Machine-learning estimates for known or invented materials (not first-principles results).

We ran ML-r2SCAN+U on FeSc2AlO6 in P31m (at 300 K) and found that its lattice thermal conductivity without isotope scattering is 13.3 W/(m·K). We ran ML-r2SCAN on orthorhombic terbium(III) oxide in Pbcn, No. 60 and found that its r2SCAN-BTE orientationally averaged lattice thermal conductivity at 300 K in the isotopically pure limit is 7.4 W/(m·K). When a neutral Ga vacancy (V_{Ga}) in tetragonal Ca3 Ga1 Zn2 in P4/mmm, No. 123 (Ga-rich limit) is calculated with ML-r2SCAN, the energy of formation is 1.09 eV. We ran ML-r2SCAN on ScPt3/Si(001), with Mg segregation and found that its interfacial energy is -0.19 J/m². When Na on K's site in KNaLaSbO5 in P4/nmm (in the growth that favours it most) is calculated with ML-r2SCAN with HSE06 band edges (remark: further charges may be stable), the defect formation enthalpy with the Fermi energy at midgap is 0.38 eV. When Rb2AgO(NO3) in Pca21 is calculated with ML-r2SCAN, the predicted bandgap energy is 0.97 eV. When a trigonal ZrS2(0001)/monoclinic Ba3P14(10-1) junction is calculated with ML-r2SCAN+rVV10 with HSE06 band edges, the valence band offset Ev(ZrS2) − Ev(Ba3P14) is -0.60 eV. When tetragonal Cu1 Ga2 P1 S2 in I-4m2, No. 119 is calculated with ML-r2SCAN and r2SCAN+rVV10, the ε(0) is 10.7. We ran ML-r2SCAN on the (103) surface of TbNi2Pu2 in I4/mmm and found that its specific surface energy is 1.14 J/m². We ran ML-r2SCAN on monoclinic I1 O4 Rh1 in P21/c, No. 14 and found that its predicted bandgap energy is 1.08 eV. When the (100) surface of Cs2KFeF6 in Fm-3m (from the bulk band edges) is calculated with ML-HSE06, the ionization potential is 6.99 eV. We ran ML-r2SCAN with HSE06 band edges on substitutional Al on the Mg site (Al_{Mg}) in tetragonal barium magnesium disilicate in P-421m, No. 113 (remark: further charges may be stable) and found that its trap level Et − Ev (-/0) is 6.10 eV. We ran an ML model of the study of adsorption in HSE06+D4 (starting from r2SCAN's structures) on the (20-21) surface of Zr2SnC in P63/mmc and found that its OH adsorption energy (HSE06+D4) is -2.01 eV. When rhombohedral Be1 Hf6 N4 in R-3m, No. 166 is calculated with ML-LDA, the predicted bandgap energy is 0.00 eV. We ran ML-r2SCAN on tetragonal Ga2 Mg1 Rh3 in P4/mmm, No. 123 and found that its heat of formation is -0.75 eV/atom. When a (100) slab of orthorhombic Hg1 Mn2 S3 in Cmc21, No. 36 is calculated with ML-r2SCAN+rVV10, the specific surface energy is 0.50 J/m². We ran ML-HSE06 on Ti15TaO32 in P-4m2 and found that its predicted bandgap energy is 0.00 eV. We ran ML-r2SCAN on orthorhombic ordered Zr0.5Ti0.5GaMo in C222, No. 21 and found that its B0 is 167 GPa. We ran ML-r2SCAN+rVV10 on a-SiO2-B2O3-Al2O3 (molar ratio 69.3:20.3:10.5) (remark: a learned potential made the glass) and found that its density is 2.16 g/cm³. When substitutional Ca on the Cd site (Ca_{Cd}) in monoclinic ordered Hg0.25Cd0.75S in Cm, No. 8 is calculated with ML-HSE06 (remark: further charges may be stable), the trap level Et − Ev (0/+) is 0.01 eV. We ran ML-r2SCAN on the (20-21) surface of Sc3Cu2Zn in P-3m1 and found that its specific surface energy is 1.53 J/m². When a (10-10) slab of hexagonal Ge3 Ir1 Re6 in P63mc, No. 186 is calculated with ML-r2SCAN, the work function is 4.78 eV. We ran ML-r2SCAN+U on trigonal Ba1 F6 Li1 V1 in P-31c, No. 163 (T/K = 300) and found that its lattice thermal conductivity without isotope scattering is 1.59 W/(m·K). When Se on the As site (Se_{As}) in rhombohedral As4 Cd1 In4 Se1 in R3m, No. 160 is calculated with ML-HSE06 (remark: further charges may be stable), the trap level Et − Ev (0/+) is 0.46 eV.